Provenance: each value below was estimated by a machine-learned model emulating the named method, and none was calculated or measured. Some random noise has been added.

The value we adopt for the ML-estimated HSE association energy (neutral defects, > 0 is attractive) of a pair made of silver at an interstitial site and a lanthanum substitutional on germanium in zinc-blende Si0.5Ge0.5 (an ordered alloy) is 2.52 eV.
We report the ML-estimated r²SCAN work of separation after relaxation for In(101) on baddeleyite-type ZrO2(111) with 5.4e14 atoms/cm² of O trapped beneath the film (remark: not checked against measurements) as about 1.0 J m-2.
ML-estimated HSE puts the association energy (neutral defects, positive if bound) for an Ag–Zn defect pair (Ag(Ge)–Zn(i)) in diamond-cubic Ge (Fd-3m) at 1.7 eV.
For reference, the ML-estimated HSE binding energy of the complex for neutral defects (positive means attraction) for the complex formed by a C atom occupying a Te lattice site and a N atom occupying a Te lattice site in cubic cadmium telluride is -0.5 eV.
If you need the segregation energy for an extra Nb atom between lattice sites at the interface of Si(111) with an overlayer of Pt2Sn3 (remark: an idealized interface), ML-estimated r²SCAN gives -2.5 eV.
The entry for a film of Cd(0001) on TiO2-terminated BaTiO3(001) with 1.2e15 atoms/cm² of S at the interface (remark: not checked against measurements) records the ML-estimated r²SCAN relaxed separation work (lower of the values for leaving the impurity on the film or on the substrate) as 0.2 J m-2.
The ML-estimated r²SCAN interfacial work of separation for Bi(0001) deposited over S at a coverage of 1.43 ML on Sc-terminated ScB2(0001) (remark: not checked against measurements) is about 0.2 J m-2.
